GaZnCuSe₃ (Cm), cobalt at the selenium position (Co_Se) / ML-DD-RSH-CAM (remark: further charges may be stable) / (0/−) acceptor level above the valence band: 1.36 eV
Zn2GeS4 (Pnma), (100) surface, from the bulk band edges / ML-HSE06 / ionization potential: 7.34 eV
YRh₂/boron arsenide (001) interface / ML-r2SCAN with HSE06 band edges (remark: this method failed a lab check) / electron barrier height: 1.19 eV
GdSbAu₄Se₂ (Pm) / ML-r²SCAN / bulk modulus: 60 GPa
PtK₆F₁₂ (R3̄) / ML-r²SCAN / ħω_p: 0.27 eV
Ag (Fm3̄m), single hafnium impurity atom / ML-r²SCAN / dissolution energy from the elemental solute: 0.55 eV
Ir₅Zn₇Mn₃Y₂ (Pm) / ML-GGA-PBEsol / estimated E_gap: 0.00 eV
GaIn₂N₃ (Cmc2₁), vacant indium site (Va_In) / ML-HSE06 (remark: further charges may be stable) / (+/0) donor level above the valence band: 1.17 eV
Al₄BeZn₂Se₉ (C2) / ML-r2SCAN+rVV10 / bulk modulus: 52 GPa
Pb₄Ag₃NiSc₄ (P4̄3m) / ML-r²SCAN / bulk modulus: 78 GPa
CoPbSiO₄ (Cc), T/K = 300 / ML-r2SCAN+U / phonon thermal conductivity of the isotopically pure crystal: 1.43 W/mK
C₁₁H₉N₃O₂ (P2₁) / ML-HSE06 / estimated E_gap: 3.18 eV
titanium dioxide (100) [P4₂/mnm]/neodymium scandate (101) heterojunction / ML-r2SCAN+rVV10 with HSE06 band edges (remark: 4f levels left out) / valence-band edge of TiO₂ above that of NdScO₃: 0.07 eV
(Dy,Ce)O_x-inserted amorphous SiO₂/HfO₂ (inserted cations: 75% Dy, 25% Ce) / ML-r²SCAN (remark: a learned potential made the glass; this method failed a lab check; the HfO2 is largely crystalline) / ΔVt: -0.437 V
Nb₂AlC/cadmium sulfide (101̄0) interface / ML-r2SCAN with HSE06 band edges (remark: this method failed a lab check) / electron barrier height: 0.08 eV
junction between lead metastannate and sodium antimonate, coherently strained to (001)-oriented LaGa₀.₂₅Sc₀.₇₅O₃ / an ML model of a dielectric-dependent hybrid+SOC (remark: this method failed a lab check) / valence-band edge of PbSnO₃ above that of NaSbO₃: 1.10 eV
Cu₃SbS₄ (P4̄3m), neutral vacant antimony site (Va_Sb), in the antimony-rich limit / ML-r2SCAN+rVV10 / defect formation enthalpy ΔH_f: 2.36 eV
Pb₃InYbBa₃O (Pm), vacancy-mediated oxygen self-diffusion, path: the easiest / ML-r2SCAN on a learned potential's paths / migration energy ΔE_m: 1.94 eV
ordered Cd₀.₅Zn₀.₅Te (I4̄2d), nitrogen at the tellurium position (N_Te) / ML-r2SCAN+rVV10 with HSE06 band edges (remark: further charges may be stable) / (0/−) acceptor level above the valence band: 0.04 eV
Na3Sr2Cl7 (I4/mmm) / ML-r²SCAN / bulk modulus: 26.8 GPa
CrSbSe3 (P21/m), (001) surface, from the bulk band edges / ML-r2SCAN+rVV10 / ionization potential: 5.11 eV
TiRb₄O₆ (Cc) / ML-r²SCAN / E_form: -1.85 eV/atom
Cu₂Ba₂Te₂S (C2/m), antisite barium on the tellurium sublattice (Ba_Te), under the most favorable growth conditions for the defect / ML-r2SCAN with HSE06 band edges (remark: further charges may be stable) / formation energy ΔE_f with the Fermi level at the center of the bandgap: 4.27 eV
InV₆Sb (Pm3̄) / ML-r²SCAN / shear modulus of elasticity: 62 GPa